These calculated values have been blurred a little, so none is exact.

Entry for Si0.75Ge0.25 on (001) Si with Tl substitution for either Ge or Si at the interface (areal density 1.69 × 10¹⁴ cm⁻²) (remark: the alloy is an ordered stand-in): approximate r2SCAN segregation energy (from the interior of Si) = about -0.20 eV.
Within the approximate r²SCAN+rVV10 with HSE06 band edges approximation, the valence offset (film less substrate) for tetragonal silver indium selenide (110) on a rhombohedral Sb2TeSe2(0001) substrate takes the value about -0.37 eV.
The approximate r2SCAN value of the transition level above valence band (0/-1) for the carbon-fluorine pair (CSi–FO) in α-quartz silicon(IV) oxide (P3221, no. 154) is 5.5 eV.
For the lowest energy found relative to the nearest pair (charge +2, 3.41 Å apart) for the fluorine-hafnium pair (FO–HfAl) in theta-aluminium oxide, the approximate r2SCAN value is about -0.3 eV.
Next is the germanium-tin pair (GeIn–SnIn) in bixbyite indium sesquioxide, where approximate HSE06 puts the binding energy (positive if they attract) (between neutral defects) at -0.42 eV.
Within the approximate r²SCAN+rVV10 with HSE06 band edges approximation, the valence offset (film less substrate) for trigonal lanthanum oxide (0001) on a cubic aluminum phosphide (111)A substrate takes the value about -2.67 eV.
[approximate HSE06] The transition level above valence band (+4/+3) for the aluminum-nitrogen pair (AlY–NO) in cubic yttrium(III) oxide (Ia-3, no. 206) is about 1.35 eV.
Approximate r2SCAN puts the top of the highest hop in which the guest moves for titanium-vacancy-assisted migration of titanium-site tantalum in C54 titanium disilicide at 4.65 eV.
Using approximate HSE06, we find that the binding energy (positive if they attract) (between neutral defects) for B on Ge's site next to B on Si's site in zinc-blende SiGe (F-43m, an ordered alloy) (remark: B_Si(-1) can rearrange into a lower defect) is about -1.02 eV.
Approximate r²SCAN+rVV10 predicts the work of separation for CoAl(110) on W2C(111) (ζ-Fe2N structure) to be 3.72 J/m².
As for the oxygen-phosphorus pair (OP–PIn) in indium monophosphide, the binding energy (positive if they attract) (Fermi level at mid-gap) with approximate HSE06 comes out at about 1.37 eV.
For Li on Al's site next to Zn on Al's site in wurtzite AlN (P63mc), approximate PBE0 gives the binding energy (positive if they attract) (Li_Al(0) + Zn_Al(-1) → Li_Al–Zn_Al(-1)) as about 0.3 eV.
In the case of the antimony-vacancy pair (SbSn–VSn) in rutile tin(IV) oxide (remark: the host may rearrange around Sb_Sn–v_Sn(0); Sb_Sn–v_Sn can rearrange into a lower defect; the host may rearrange around v_Sn(-1); v_Sn can rearrange into a lower defect), the binding energy (positive if they attract) (Sb_Sn(+1) + v_Sn(-1) → Sb_Sn–v_Sn(0)) from approximate r2SCAN is 1.38 eV.
